ML estimates for real and hypothetical materials.

## YSn deposited on a-ZrO₂
ML-r2SCAN meta-GGA results
remark: a learned potential made the glass; this method failed a lab check
eWF: 3.58 eV